Provenance: each value below was estimated by a machine-learned model emulating the named method, and none was calculated or measured. Some random noise has been added.

This section concerns a single Bi atom replacing O paired with In substituting for Zn at nearest-neighbour distance in ZnO, whose defect binding energy (pair and separate parts all uncharged, positive means bound) in estimated HSE06 is 0.97 eV.
Based on estimated HSE06, the binding energy for substitutional Ti on the Ge site immediately neighbouring the In_Ge substitutional defect in germanium (remark: all defects neutral) is estimated at -0.2 eV.
In this work, the segregation energy (final minus initial energy as the dopant leaves the semiconductor interior for the best interface site) for W at an interstitial site at the Ni3Ge (Cu3Au type)/Si(110) interface (remark: an idealized interface) at the estimated r2SCAN level is -2.6 eV.
Note that the estimated HSE06 pairwise binding energy for a single N atom replacing Si directly beside Pt at an interstitial site in Si (remark: all defects neutral) is 1.9 eV.
For a system consisting of the F_S substitutional defect with Mn at an interstitial site as its nearest neighbour in bulk 2H-WS2 (remark: all defects neutral), the estimated HSE06 binding energy is 0.7 eV.
In estimated HSE06, the capture energy (drop in energy on adding one neutral interstitial to the neutral cluster) associated with B at an interstitial site trapped by a single Mg3V defect in germanium is 2.0 eV.
The estimated r2SCAN functional places the film-substrate work of separation (including relaxation, with the impurity remaining on the surface where it is more stable) for the Pb(111)/MoSi2(001) (molybdenum disilicide structure) junction incorporating 4.9e14 atoms/cm² of Ti (remark: not checked against measurements) at 1.4 J/m2.
Based on estimated r2SCAN, the segregation energy per atom (most stable interface position minus a position inside the semiconductor) for substitutional C at the buried interface of AuGa (relaxed from COD 9008926)-covered SiGe(110) (remark: an idealized interface) is estimated at -1.0 eV.
Here the binding energy for the Cl adatom adjacent to one Pd atom adsorbed on the sheet in monolayer MoS2 (remark: all defects neutral) is given by estimated HSE06 as about 2.9 eV.
If estimated r2SCAN+rVV10 is used for the Al(111)/molybdenum disilicide-type MoSi2(001) interface with 4.9e14 atoms/cm² of Cl (remark: this method has passed no lab check, and failed one on pairs that react), the resulting interfacial work of separation is 0.43 J/m².
Estimated complex binding energy (sum of the two neutral formation energies minus that of the neutral pair) for substitutional Al on the Hf site directly beside Zr at an interstitial site in polar orthorhombic HfO2 (estimated HSE06): about 6.86 eV.
With estimated r2SCAN, the interfacial segregation energy for LaGa2 (relaxed from COD 8101139) on Ge(001) with an extra Al atom between lattice sites at the interface (remark: an idealized interface) is -2.0 eV.
For the nearest-neighbour configuration of one vanadium atom in an interstitial position and Se substituting for Ge in SiGe, ordered as zinc blende (the real alloy is random), the neutral-state binding energy expected from estimated HSE06 is about 0.77 eV.
The relaxed work of separation that estimated r2SCAN+rVV10 assigns to an overlayer of Sn(100) on KCl(001) (rock salt structure) with an amount of S equivalent to 1.17 ML at the buried interface (remark: this method failed a lab check: a work of adhesion's change between two substrates) is about 0.21 J/m2.
Evaluating the defect binding energy (pair and separate parts all uncharged, positive means bound) for a vacancy on the Ge sublattice as a nearest neighbour of the Co_Si substitutional defect in SiGe with estimated HSE06 gives 1.98 eV.
The table lists the estimated HSE06 pair binding energy (neutral charge states, negative if unbound) for ZrSiO4 containing the Si vacancy and Sr at a site normally held by Si as nearest neighbours as about 1.83 eV.
